# Surrogate-model predictions for possibly hypothetical materials (not simulated directly)

formula  space group  functional  ΔE_f [eV atom⁻¹]
hexagonal CsTiW3Si8N16  P-6m2  ML-r²SCAN  -1.16
rhombohedral NaBiSeS  R-3m  ML-HSEsol  -0.80
cubic Ti2OCl6  Pa-3  ML-HSE  -1.99
orthorhombic Ba6Al3ZnAs8Pt4  Amm2  ML-r2SCAN+rVV10  -1.08